According to ML-r2SCAN, a dilute solid solution of aluminum in Ir in Fm-3m has a heat of solution from its element of -1.69 eV.

According to ML-r2SCAN, a dilute solid solution of lanthanum in α-Cr has a heat of solution from its element of 4.81 eV.

According to ML-r2SCAN, a dilute solid solution of titanium in Ta in Im-3m has a heat of solution from its element of 0.30 eV.

At the ML-r2SCAN level, a dilute solid solution of magnesium in Pd in P63/mmc shows a heat of solution from its element of -2.14 eV.

According to ML-r2SCAN, a dilute solid solution of tungsten in Al in P63/mmc has a heat of solution from its element of 0.09 eV.

According to ML-r2SCAN+rVV10, dilute substitutional B in Be in P63/mmc has a heat of solution from its element of 0.42 eV.

According to ML-r2SCAN, a dilute solid solution of tungsten in Hf in P63/mmc has a heat of solution from its element of 1.38 eV.

At the ML-r2SCAN level, a dilute Si solute in Ti in P63/mmc shows a heat of solution from its element of -1.37 eV.

According to ML-r2SCAN, a dilute solid solution of iron in Nb has a heat of solution from its element of 0.38 eV.

At the ML-r2SCAN level, a dilute solid solution of strontium in Co in I-43m shows a heat of solution from its element of 4.12 eV.

According to ML-r2SCAN, a dilute solid solution of vanadium in Ru in P63/mmc has a heat of solution from its element of -0.66 eV.

According to ML-r2SCAN, a dilute solid solution of manganese in Mo has a heat of solution from its element of 0.24 eV.

At the ML-r2SCAN level, a dilute solid solution of vanadium in Fe in Fm-3m shows a heat of solution from its element of -0.39 eV.

According to ML-r2SCAN, a dilute Mn solute in Sn in Fd-3m has a heat of solution from its element of 1.18 eV.